# Learned estimates of DFT results for real and hypothetical materials (not simulated directly)

compound	functional	remark	VBM of the first layer relative to the second layer [eV]
AlGaSb (Al content 87.5%)/AlSb heterojunction grown on InP(001)	ML-HSE06+SOC	this method failed a lab check	0.1
Al0.75Ga0.25As0.5P0.5/Al0.25Ga0.75As0.375P0.625 heterojunction grown on In0.875Al0.125As(001)	ML-HSE06+SOC	this method failed a lab check	-0.2